# ML estimates for real and hypothetical materials (not simulated directly)

ML-r2SCAN gives WIrZn (space group P4/nmm, No. 129) a plasma energy of 5.12 eV.
ML-r2SCAN predicts that La$_{7}$YTiGa$_{2}$Au (space group Pmmm, No. 47) has a plasma energy of 2.09 eV.
ML-r2SCAN predicts that Sc$_{2}$Nb$_{3}$Si$_{4}$ (space group Pnma, No. 62) has a plasma energy of 2.00 eV.
ML-r2SCAN predicts that Zr2Al4C5 (space group R-3m) has a r2SCAN plasma frequency of 2.32 eV.
ML-r2SCAN gives Hf$_{2}$Zn$_{2}$GeSi (space group C2/m, No. 12) a plasma energy of 3.40 eV.
ML-r2SCAN predicts that Mg$_{3}$Rh$_{3}$Ga (space group I4mm, No. 107) has a plasma energy of 4.15 eV.
ML-r2SCAN+rVV10 predicts that Ca$_{2}$ZrBiAs (space group P2$_{1}$/m, No. 11) has a plasma energy of 1.88 eV.
ML-r2SCAN+rVV10 predicts that Hf$_{28}$N$_{29}$ (space group R-3m, No. 166) has a plasma energy of 5.11 eV.
ML-r2SCAN gives Ba8Mo4Br2O9 (space group P4/mmm) a plasma energy of 2.00 eV.
ML-r2SCAN, from the Fermi surface predicts that InTiN2 (space group Cm) has an average plasma frequency ω$_{p}$ of 3.17 eV.
ML-r2SCAN predicts that V$_{5}$Cu$_{2}$Sn (space group I4/mcm, No. 140) has a plasma energy of 1.73 eV.
ML-r2SCAN, from the Fermi surface gives Mn$_{2}$Pd$_{8}$Al (space group C2/m, No. 12) an average plasma frequency ω$_{p}$ of 3.36 eV.